Estimated by a model fitted to DFT

With ML-r2SCAN+rVV10, we obtain for cubic TiN (100) on tetragonal HfO2 (100) (remark: this method failed a lab check: work of separation) a work of separation (WoS) of 1.56 J/m^2.
Calculations on B2 HoRh (110) on orthorhombic Pb3O4 (100) with ML-r2SCAN+rVV10 (remark: this method failed a lab check: work of separation) yield a work of separation (WoS) of 3.1 J/m^2.
Calculations on orthorhombic SrSn (001) on emplectite BiCuS2 (001) with ML-r2SCAN+rVV10 (remark: this method failed a lab check: work of separation) yield a work of separation (WoS) of 1.05 J/m^2.
Calculations on Fm-3m Rh(111) on I4/mcm Mo5Ge3(100) with ML-r2SCAN+rVV10 yield a work of separation (WoS) of 3.55 J/m^2.
Calculations on C2/m Ga2O3(100) on I4/mcm KN3(001) with ML-r2SCAN+rVV10 yield a work of separation (WoS) of 0.4 J/m^2.
Calculations on perovskite CaSnO3 (001) on orthorhombic La3TaO7 (001) with ML-r2SCAN+rVV10 yield a work of separation (WoS) of 1.51 J/m^2.
With ML-r2SCAN+rVV10, we obtain for tetragonal TiAlN2 (001) [rock salt (100)] on orthorhombic CuTe (001) a work of separation (WoS) of 1.17 J/m^2.
With ML-r2SCAN+rVV10, we obtain for P-3m1 Li2CeP2(0001) on P-3m1 CaCd2Sb2(0001) a work of separation (WoS) of 0.65 J/m^2.
With ML-r2SCAN+rVV10, we obtain for L12 CuAu3 (100) on rhombohedral Pd20Te7 (01-12) a work of separation (WoS) of 2.44 J/m^2.
Calculations on P-6m2 LiPd(10-11) on P4/nmm HfSiS(001) with ML-r2SCAN+rVV10 yield a work of separation (WoS) of 1.3 J/m^2.
With ML-r2SCAN+rVV10, we obtain for cubic YSe (100) on fcc Al (100) a work of separation (WoS) of 1.69 J/m^2.
Calculations on orthorhombic ScSi (010) on rhombohedral CdCN2 (11-20) with ML-r2SCAN+rVV10 (remark: this method failed a lab check: work of separation) yield a work of separation (WoS) of 1.73 J/m^2.